formula & theory & remark & work of separation [J/m²] \\
\hline
AlInAs$_{2}$ (112) [zincblende (110)] with a hexagonal ZnS (10$\bar{1}$0) [4H polytype] overlayer & ML-r²SCAN+rVV10 & this method failed a lab check & 0.65 \\
Fd-3m LaPt2(111) on P42/nmc HfO2(100) & ML-r²SCAN+rVV10 & this method failed a lab check & 2.09 \\
Pt$_{6}$Si$_{5}$ (001) with a PdCoO$_{2}$ (01$\bar{1}$2) overlayer & ML-r²SCAN+rVV10 & this method failed a lab check & 2.42 \\
PdCoO$_{2}$ (01$\bar{1}$2) with an AlF$_{3}$ (01$\bar{1}$2) overlayer & ML-r²SCAN+rVV10 & this method failed a lab check & 0.83 \\
Li$_{2}$S (111) with a FeSi (110) overlayer & ML-r²SCAN+rVV10 & this method failed a lab check & 0.53 \\
orthorhombic BaTiO$_{3}$ (100) with a CsAuCl$_{3}$ (001) overlayer & ML-r²SCAN+rVV10 & this method failed a lab check & 0.52 \\
SiB$_{3}$ (100) with a VB$_{2}$ (10$\bar{1}$1) overlayer & ML-r²SCAN+rVV10 & this method failed a lab check & 2.94 \\
AlN (0001)A with a Sm$_{2}$O$_{2}$Te (101) overlayer & ML-r²SCAN+rVV10 & this method failed a lab check & 2.15 \\
BeO (10$\bar{1}$0) with a LaN (100) overlayer & ML-r²SCAN+rVV10 & this method failed a lab check & 0.99 \\
MnTiO$_{3}$ (0001) with a Nb$_{4}$O$_{5}$ (101) overlayer & ML-r²SCAN+rVV10 & this method failed a lab check & 1.90 \\
PtS$_{2}$ (0001) with a LaRu$_{2}$ (111) overlayer & ML-r²SCAN+rVV10 & this method failed a lab check & 1.95 \\
ZrSi$_{2}$ (010) with a SrCl$_{2}$ (111) overlayer & ML-r²SCAN+rVV10 & this method failed a lab check & 0.86 \\
BaSe (100) with an Ir$_{4}$Si$_{5}$ (001) overlayer & ML-r²SCAN+rVV10 & this method failed a lab check & 0.96 \\
triclinic HfZrO$_{4}$ (101) [baddeleyite (-101)] with a Cs (110) overlayer & ML-r²SCAN+rVV10 & this method failed a lab check & 0.55 \\
Fm-3m Xe(100) on Fm-3m PbS(100) & ML-r²SCAN+rVV10 & this method failed a lab check & 0.18 \\
P6/mmm Li3N(10-10) on P42/mbc SeO2(100) & ML-r²SCAN+rVV10 & this method failed a lab check & 1.24 \\
Na$_{3}$NpO$_{6}$H$_{2}$ (010) with an Au (100) overlayer & ML-r²SCAN+rVV10 & this method failed a lab check & 0.61 \\
C2/m Pt3Si(10-1) on F-43m AlP(100) & ML-r²SCAN+rVV10 & this method failed a lab check & 2.71 \\
Cmcm KCuO2(110) on P3221 SiO2(01-11) & ML-r²SCAN+rVV10 & this method failed a lab check & 0.89 \\
Mo$_{2}$N (001) with an α-W (110) overlayer, fit 3 & ML-r²SCAN+rVV10 & this method failed a lab check & 4.51 \\
YTaO$_{4}$ (001) with a ZnSe (110) overlayer & ML-r²SCAN+rVV10 & this method failed a lab check & 0.54 \\
CdF$_{2}$ (110) with a CuCl (110) overlayer & ML-r²SCAN+rVV10 & this method failed a lab check & 0.66 \\
LaN (100) with a ZrPtGe (001) overlayer & ML-r²SCAN+rVV10 & this method failed a lab check & 2.06 \\
P4/nmm BaZrN2(001) on R-3m RbLuO2(0001) & ML-r²SCAN+rVV10 & this method failed a lab check & 0.25 \\
Sc$_{3}$InN (111) with a LaCd (111) overlayer & ML-r²SCAN+rVV10 & this method failed a lab check & 2.31 \\
BiAlO$_{3}$ (11$\bar{2}$0) with a WN (0001) overlayer & ML-r²SCAN+rVV10 & this method failed a lab check & 3.73 \\
WS$_{2}$ (0001) with an YN (100) overlayer & ML-r²SCAN+rVV10 & this method failed a lab check & 0.59 \\
YOF (0001) with a TiSi (001) overlayer & ML-r²SCAN+rVV10 & this method failed a lab check & 0.62 \\
Pm-3m PdCu3(111) on F-43m GaAs(110) & ML-r²SCAN+rVV10 & this method failed a lab check & 1.80 \\
KLaTe$_{2}$ (01$\bar{1}$2) with a Ca (111) overlayer & ML-r²SCAN+rVV10 & this method failed a lab check & 0.72 \\
RbSmS$_{2}$ (10$\bar{1}$4) with a TiN (100) overlayer & ML-r²SCAN+rVV10 & this method failed a lab check & 0.67 \\
Sb$_{2}$S$_{3}$ (101) with an Ag$_{2}$BaGeS$_{4}$ (100) overlayer, fit 3 & ML-r²SCAN+rVV10 & this method failed a lab check & 0.38 \\